Rough figures, taken from calculations and perturbed at random

wurtzite gallium(III) nitride, complex formed by a Be dopant on a Ga site and a B dopant on a Ga site (Be(Ga)–B(Ga)) by approximate DFT-HSE06 → pairing energy (positive = bound) for Fermi energy at the conduction band edge -0.1 eV